Source of all values: a machine-learned model estimating the named method's output, not calculations or measurements. Some random noise has been added.

Next is interstitial Mn at the interface between La and Ge(001) (remark: an idealized interface), where ML-r2SCAN puts the segregation energy (energy change on moving the dopant from inside the semiconductor to its most stable interface site) at about -2.4 eV.
The value we adopt for the ML-r2SCAN interface segregation energy of substitutional S at the interface of amorphous Ga2O3 on Si3Ge(001) (remark: an idealized interface; a learned potential made the glass) is about -2.6 eV.
As for one Sb atom in place of a host Si atom where Sc (hcp) meets SiGe(110) (remark: an idealized interface), the bulk-to-interface segregation energy with ML-r2SCAN comes out at -1.52 eV.
With the ML-r2SCAN functional, the segregation energy (energy change on moving the dopant from inside the semiconductor to its most stable interface site) for Zn at an interstitial site where WSi2 meets Ge(001) (remark: an idealized interface) works out to -1.64 eV.
Here the interfacial segregation energy (energy at the preferred interface site, taking the semiconductor interior as zero) for substitutional S on the Si site at the interface that Si(001) forms with RhSi (remark: an idealized interface) is given by ML-r2SCAN as about -2.2 eV.
Next is an interface between W and Si(001) containing Sn at a site normally held by Si (remark: an idealized interface), where ML-r2SCAN puts the bulk-to-interface transfer energy (dopant energy at the best interface site minus that in the semiconductor) at -0.39 eV.
System: N on the Ge sublattice at the La/Ge(111) interface (remark: an idealized interface); functional: ML-r2SCAN; segregation energy (final minus initial energy as the dopant leaves the semiconductor interior for the best interface site): -3.3 eV.
Turning to an interface between NbC and Si(001) containing the As_Si substitutional defect (remark: an idealized interface), the ML-r2SCAN segregation energy (minimum dopant energy over interface sites minus its energy within the semiconductor) amounts to -0.8 eV.
In this work, the segregation energy for Ni at an interstitial site at the SiGe(001) face beneath a layer of YAs (remark: an idealized interface) at the ML-r2SCAN level is -1.4 eV.
Our ML-r2SCAN estimate of the interface segregation energy (referenced to the dopant inside the semiconductor, negative if the best interface site attracts it) for a single Pd interstitial where VSn2 meets Ge(111) (remark: an idealized interface) is -1.8 eV.
ML-r2SCAN | W on Ge(110) with Zn at a site normally held by Ge at the interface (remark: an idealized interface) | dopant segregation energy (best interface site relative to the semiconductor interior, negative if the interface is preferred) | -1.01 eV
For one N atom in an interstitial position at the boundary between Si(001) and a film of ZrMo2 (remark: an idealized interface), ML-r2SCAN gives the bulk-to-interface segregation energy as -2.6 eV.
Question: For an interface between Nb3Ir and Si(111) containing the Hf_i defect (remark: an idealized interface), what is the interfacial dopant segregation energy in ML-r2SCAN? Answer: -3.4 eV.
In this work, the interface segregation energy (referenced to the dopant inside the semiconductor, negative if the best interface site attracts it) for one Zr atom in an interstitial position at an interface site in the Ir2Si/Si(110) stack (remark: an idealized interface) at the ML-r2SCAN level is -4.2 eV.
Q: What is the ML-r2SCAN segregation energy (best interface site versus semiconductor bulk, negative values favour pile-up) for amorphous Mg0.8Al0.2O1.1 on Si(001) with a single Li interstitial at the interface (remark: an idealized interface; a learned potential made the glass)? A: -1.6 eV.
For an extra W atom between lattice sites at the junction of amorphous HfO2 and Si(001) (remark: an idealized interface; a learned potential made the glass), we find the ML-r2SCAN interfacial segregation energy to be 0.1 eV.
For the B-on-Si substitution at the YTe/Si(111) interface (remark: an idealized interface), the dopant segregation energy (positive if the dopant prefers the semiconductor interior to every interface site) at the ML-r2SCAN level of theory is -0.2 eV.
